| crystal | functional | remark | work of separation per unit area [J/m^2] |
|---|---|---|---|
| CaMgC2O6 (21-34) covered by AgInSe2 (101) | ML-r2SCAN+rVV10 | this method failed a lab check | 0.42 |
| RuAl (100) covered by Ag (100) | ML-r2SCAN+rVV10 | this method failed a lab check | 3.41 |
| Ru7B3 (0001) covered by NiAl (110) | ML-r2SCAN+rVV10 | this method failed a lab check | 4.27 |
| Fm-3m Pt(111) on C2/c BiVO4(010) | ML-r2SCAN+rVV10 | this method failed a lab check | 1.10 |